Learned estimates of DFT results for possibly hypothetical materials (not calculations):

formula  space group  system  method  remark  result
interface of Ga0.125In0.875As with Al0.9375In0.0625As, coherently strained to (001)-oriented InP  -  -  ML-HSE06+SOC  this method failed a lab check  valence band lineup (In0.875Ga0.125As measured from In0.0625Al0.9375As) 0.46 eV
hexagonal Te3Pt2NAl3  P-62m, no. 189  -  ML-r2SCAN meta-GGA  -  Drude plasma frequency 2.83 eV
ZnNiMoI4Br3  P-1  -  ML-r2SCAN+U+rVV10  -  estimated Eg 1.59 eV
Ba2ScTaO6  Fm-3m  N on O's site  ML-r2SCAN with HSE06 band edges  further charges may be stable  ε(-1/0) − Ev 1.79 eV
rhombohedral Ca2N(01-12) surface  R-3m, no. 166  -  ML-r2SCAN meta-GGA  -  vacuum work function 2.57 eV
Cu8GeSe6  Pmn21  -  ML-r2SCAN meta-GGA  -  E_f -0.17 eV/atom
Fe(110) on Mg2SiO4(100) (olivine structure)  -  -  ML-r2SCAN+rVV10 with HSE06 band edges  -  ΦBn 3.05 eV
body-centered cubic Mo  -  dilute Mn solute  ML-r2SCAN meta-GGA  -  heat of solution ΔH_sol from the pure element 0.24 eV
orthorhombic Lu3AlO6  Cmc21, no. 36  Zr_Lu, Δμ at the growth limit of lowest defect ΔHf  ML-r2SCAN with HSE06 band edges  further charges may be stable  formation energy with the Fermi level at midgap -0.93 eV
tetragonal La2Cu4NiPd  I4/mmm, no. 139  -  ML-r2SCAN, from the Fermi surface  -  average plasma frequency ωp 3.64 eV
CdCN3H6Br3  Cc  -  ML-HSE06 hybrid DFT  -  optical permittivity ε_opt 2.93
BiZnInS4  Imma  (105) surface  ML-r2SCAN+rVV10  -  IP 5.71 eV
interface of Cd0.75Hg0.25Se with InAs, coherently strained to (001)-oriented InP  -  -  ML-HSE06+SOC  this method failed a lab check  conduction band lineup (InAs measured from Hg0.25Cd0.75Se) 0.10 eV
triclinic La4V5Si4O22  P-1, no. 2  -  ML-r2SCAN+U+rVV10  -  bulk elastic modulus 162 GPa
trigonal Ni2ScZn3  P-3m1, no. 164  -  ML-r2SCAN meta-GGA  -  bulk elastic modulus 126 GPa
Im-3m Fe(111) on Pmmn TaNi3(010)  -  -  ML-r2SCAN+rVV10  this method failed a lab check  W_sep 5.11 J/m2
monoclinic MoTa4P16(001) surface  C2/c, no. 15  -  ML-r2SCAN meta-GGA  -  vacuum work function 4.89 eV
orthorhombic FrCeCuTe3  Cmcm, no. 63  -  ML-r2SCAN+rVV10  -  estimated Eg 0.56 eV
I-42d CuGaSe2(110) on Pm-3m UO3(100)  -  -  ML-r2SCAN+rVV10 with HSE06 band edges  -  valence band lineup (CuGaSe2 measured from UO3) 1.59 eV
orthorhombic HgCdS2  Pmn21, no. 31  Fe_Cd  ML-HSE06 hybrid DFT  further charges may be stable  ε(0/+1) − Ev 0.61 eV
orthorhombic AcNpPO2  Cmcm, no. 63  -  ML-r2SCAN meta-GGA  -  estimated Eg 0.35 eV
tetragonal BaIrSnTa  P4/nmm, no. 129  -  ML-r2SCAN meta-GGA  -  E_f -0.52 eV/atom
glassy Zr0.66Sc0.23Hf0.11O1.21N0.45  -  -  ML-r2SCAN+rVV10  a learned potential made the glass  Young's modulus 148 GPa
orthorhombic Hf6Ni3AsP5  Pnma, no. 62  -  ML-r2SCAN meta-GGA  -  Drude plasma frequency 2.16 eV